Compound  Symmetry  Theory  Result
CsCa(CO3)F  P-62m  ML-r²SCAN  maximum longitudinal piezoelectric stress coefficient 0.00 C m⁻²
MgGaON  Pmc2₁  ML-r²SCAN  integrated intensity of the strongest infrared absorption band 579 km/mol
BaAu2ZnGa  I-4m2  ML-r²SCAN  universal anisotropy factor A_U 2.49
ScLa₄Sn₁₅  P4/mmm  ML-r²SCAN  density of states at the Fermi level 0.595 per eV per atom